Estimates for ideal, clean interfaces

surrogate r2SCAN+rVV10 run on P63/m Ti3Se4(10-10)/P-3m1 Ta2C(01-11) interface finished: interfacial work of separation = 1.93 J m-2
surrogate r2SCAN+rVV10 run on Fm-3m MgS(100)/P-43m Cu3NbSe4(100) interface finished: interfacial work of separation = 0.55 J m-2
surrogate r2SCAN+rVV10 run on P-3m1 Sb2Te(0001)/Pm-3n V3Si(111) interface finished: interfacial work of separation = 2.71 J m-2
surrogate r2SCAN+rVV10 run on P6/mmm YCu5(11-21)/Fm-3m NaI(100) interface (remark: this method failed a lab check: work of separation) finished: interfacial work of separation = 0.63 J m-2
surrogate r2SCAN+rVV10 run on Fm-3m Pt(110)/Pnnm Pd2B(101) interface finished: interfacial work of separation = 4.07 J m-2
surrogate r2SCAN+rVV10 run on rhenium diboride-structured ReB2(10−10)/Sb(0001) interface (remark: this method has passed no lab check, and failed one on pairs that react) finished: interfacial work of separation = 1.71 J m-2
surrogate r2SCAN+rVV10 run on anti-anatase-structured Mo2N(100)/Hf(0001) interface (remark: this method has passed no lab check, and failed one on pairs that react) finished: interfacial work of separation = 4.24 J m-2
surrogate r2SCAN+rVV10 run on Pm-3m TbHg(100)/Fm-3m SrF2(111) interface (remark: this method failed a lab check: work of separation) finished: interfacial work of separation = 0.67 J m-2
surrogate r2SCAN+rVV10 run on Cmcm Pd3S(001)/R-3m Bi2Te2S(0001) interface (remark: this method failed a lab check: work of separation) finished: interfacial work of separation = 1.26 J m-2
surrogate r2SCAN+rVV10 run on P63/m Ti3Se4(10-10) on I-42d SiO2(100) (remark: this method failed a lab check: work of separation) finished: interfacial work of separation = 2.05 J m-2
surrogate r2SCAN+rVV10 run on Cmcm Sr2Ta2O7(010)/Cmc21 ZrGeTe4(010) interface finished: interfacial work of separation = 0.24 J m-2
surrogate r2SCAN+rVV10 run on Pm-3m VIr3(111)/Pm-3m YbHg(110) interface finished: interfacial work of separation = 3.04 J m-2
surrogate r2SCAN+rVV10 run on Pmmn Cu3Sn(001)/Fm-3m LiF(100) interface (remark: this method failed a lab check: work of separation) finished: interfacial work of separation = 0.32 J m-2
surrogate r2SCAN+rVV10 run on P6/mmm TaB2(10-12)/Fddd BaAu2P4(001) interface (remark: this method failed a lab check: work of separation) finished: interfacial work of separation = 3.07 J m-2
surrogate r2SCAN+rVV10 run on Pm-3m BaMoO3(111)/Pm-3m LaMg(111) interface finished: interfacial work of separation = 3.24 J m-2
surrogate r2SCAN+rVV10 run on Pnnm NiSb2(101)/Fm-3m LiBr(110) interface (remark: this method failed a lab check: work of separation) finished: interfacial work of separation = 0.25 J m-2
surrogate r2SCAN+rVV10 run on I-4 Zr3Te(100)/Fm-3m Au(100) interface finished: interfacial work of separation = 3.17 J m-2
surrogate r2SCAN+rVV10 run on rock salt-structured KCl(110)/RuAl(110) interface (remark: this method failed a lab check: a work of adhesion's change between two substrates) finished: interfacial work of separation = 0.48 J m-2
surrogate r2SCAN+rVV10 run on Pm-3m RuAl(100)/F-43m CdSe(100) interface (remark: this method failed a lab check: work of separation) finished: interfacial work of separation = 2.78 J m-2
surrogate r2SCAN+rVV10 run on Pm-3m AuZn(110)/Cmcm YGe3(010) interface finished: interfacial work of separation = 2.38 J m-2
surrogate r2SCAN+rVV10 run on I4/mmm In(101) on R-3m PdCoO2(01-15) finished: interfacial work of separation = 2.59 J m-2
surrogate r2SCAN+rVV10 run on I-42m Cu2ZnGeS4(001)/Cmcm InPO4(011) interface finished: interfacial work of separation = 0.56 J m-2
surrogate r2SCAN+rVV10 run on berlinite-structured AlPO4(10−12)/Pd(001) interface (remark: this method failed a lab check: a work of adhesion's change between two substrates) finished: interfacial work of separation = 0.8 J m-2
surrogate r2SCAN+rVV10 run on C(110) (diamond type)/Pt3Sn(111) interface (remark: this method failed its lab check) finished: interfacial work of separation = 3.09 J m-2
surrogate r2SCAN+rVV10 run on Pm-3m FeNi3(110)/P41212 SiO2(100) interface (remark: this method failed a lab check: work of separation) finished: interfacial work of separation = 2.59 J m-2
surrogate r2SCAN+rVV10 run on Cmcm TiSi2(021)/R-3m SmSI(0001) interface (remark: this method failed a lab check: work of separation) finished: interfacial work of separation = 0.23 J m-2
surrogate r2SCAN+rVV10 run on P63/mmc Hf3Al3C5(0001)/Fm-3m NiSi2(111) interface finished: interfacial work of separation = 2.73 J m-2
surrogate r2SCAN+rVV10 run on Cmcm TiSi2(001)/Pm-3m TiRu(100) interface finished: interfacial work of separation = 4.54 J m-2
surrogate r2SCAN+rVV10 run on Pa-3 CuS2(110)/Pm-3m BaNbO3(110) interface finished: interfacial work of separation = 1.98 J m-2
surrogate r2SCAN+rVV10 run on P63/mmc C(0001)/Pm-3m ScAl3(110) interface finished: interfacial work of separation = 0.45 J m-2
surrogate r2SCAN+rVV10 run on orthorhombic perovskite-structured CaTiO3(100)/Li(110) interface (remark: this method failed a lab check: a work of adhesion's change between two substrates) finished: interfacial work of separation = 1.37 J m-2
surrogate r2SCAN+rVV10 run on Pbam Ca2SnO4(101)/Fdd2 Au2O3(100) interface finished: interfacial work of separation = 1.75 J m-2